crystal & space group & system & theory & remark & result \\
\hline
TaMn6AlP8 & P1 & - & ML-r2SCAN & - & bulk elastic modulus 100 GPa \\
(021) Au1 Ga23 S48 Sb8 surface & #6 & - & ML-r2SCAN & - & specific surface energy 0.3 J m-2 \\
P-4m2 Si3Ge(110) [diamond structure (100)] on I41/amd ZrSiO4(100) & - & - & ML-r²SCAN+rVV10 with HSE06 band edges & - & valence band step from ZrSiO$_4$ to Si$_3$Ge 4.7 eV \\
ruthenium in rhodium at 400 K & - & - & ML-r2SCAN & - & GB segregation free energy -0.1 eV \\
Ba$_{0.5}$Sr$_{0.5}$HfO$_3$/LaLuO$_3$ heterostructure, strained to PbTiO$_3$ (001) & - & - & an ML model of a dielectric-dependent hybrid + spin-orbit coupling & this method failed a lab check & conduction band step from Ba$_{0.5}$Sr$_{0.5}$HfO$_3$ to LaLuO$_3$ 1.5 eV \\
AgAlOS & Cc & - & ML-r²SCAN+rVV10 & - & hole effective mass m$_h$* 1.5 mₑ \\
CsK3Eu4P4O16 & P212121 & - & ML-HSE06 & - & estimated E$_g$ 3.2 eV \\
Co(0001)–ML PbI$_2$ interface & - & - & ML-r²SCAN+rVV10 with HSE06 band edges & this method failed a lab check & E$_c$ − E$_F$ at the interface 0.0 eV \\
Cd7 F20 Sb2 & #44 & - & ML-r2SCAN & - & optical dielectric constant 2.8 \\
a-Al$_2$O$_3$ covered by largely disordered VZr & - & - & ML-r2SCAN & a learned potential made the glass & unrelaxed interfacial separation energy per unit area 4.1 J m-2 \\
melt-quenched amorphous (TeO$_2$)$_{0.625}$(Nb$_2$O$_5$)$_{0.136}$(WO$_3$)$_{0.239}$ & - & - & ML-r²SCAN+rVV10 & a learned potential made the glass & material density 5.5 g cm⁻³ \\
As1 Bi3 O7 & #160 & - & ML-r2SCAN & - & conduction-band effective mass 0.8 mₑ \\
B24 Sr3 Y1 & #47 & - & ML-r2SCAN & - & ω$_p$ 3.2 eV \\
cubic InSb(111)A with a trigonal Ta$_2$N(0001) overlayer & - & - & ML-r²SCAN+rVV10 with HSE06 band edges & this method failed a lab check & E$_c$ − E$_F$ at the interface 0.0 eV \\
YAuNd & P63/mmc & - & ML-r2SCAN & 4f levels left out & estimated E$_g$ 0.0 eV \\
Ca7Sc2O10 & Cmcm & - & ML-r²SCAN and HSE06 & - & static ε$_r$ 15 \\
Cu1 F1 O4 P1 Sr1 & #19 & - & ML-r²SCAN and HSE06 & - & static ε$_r$ 9 \\
C8 Co3 In3 Y9 & #5 & - & ML-r2SCAN & - & rigidity modulus 49 GPa \\
O56 Si1 Ti7 V16 & #148 & at 300 K & ML-r2SCAN & - & κ$_L$ (isotopically pure) 1.8 W/m-K \\
film of ZrNi on N-terminated diamond(001) & - & - & ML-r²SCAN with HSE06 band edges & this method failed a lab check & E$_c$ − E$_F$ at the interface 3.5 eV \\
Tl(0001)–ML MoS$_2$ interface & - & - & ML-r²SCAN+rVV10 & - & unrelaxed separation energy per unit area 0.5 J m-2 \\
Pt2CrO6 & P-62m & - & ML-r2SCAN & - & ΔH$_f$ -1.0 eV/atom \\
Cs1 Cu1 Ga3 Ir2 Nb1 Pt1 & #35 & - & ML-r2SCAN & - & ω$_p$ 2.7 eV \\
As1 Ba3 N1 & #194 & C$_\text{As}$ & ML-HSE06 & further charges may be stable & (-/0) thermodynamic transition level above the valence band edge 1.0 eV \\
KNbO3/BiScO3 on LSAT(001) & - & - & an ML model of a dielectric-dependent hybrid + spin-orbit coupling & this method failed a lab check & conduction band step from KNbO$_3$ to BiScO$_3$ 1.5 eV \\
Ag2 Ca1 Pt2 & #139 & - & ML-r2SCAN & - & rigidity modulus 31 GPa \\
KTa3O8 & P21/m & at 300 K & ML-r2SCAN & - & κ$_L$ (isotopically pure) 2.3 W/m-K \\
P2/c ZnWO4(010) on P-3m1 MgBr2(0001) & - & - & ML-r²SCAN+rVV10 & this method failed a lab check & W$_{sep}$ 0.3 J m-2 \\
Na(110) coating on rutile-structured GeO$_2$(110) & - & - & ML-r²SCAN+rVV10 & this method failed a lab check & W$_{sep}$ 1.7 J m-2 \\
Ba3 Na1 S3 Si1 & #217 & - & ML-HSE06 & - & estimated E$_g$ 1.9 eV \\
Ba6 Cu1 Ni1 & #163 & barium vacancy (Vac$_\text{Ba}$) diffusion, path: the easiest & ML-r²SCAN on a learned potential's paths & - & migration barrier E$_m$ 0.4 eV \\
O6 Pd1 Ti1 Zn2 & #146 & - & ML-HSE06 & - & estimated E$_g$ 2.9 eV \\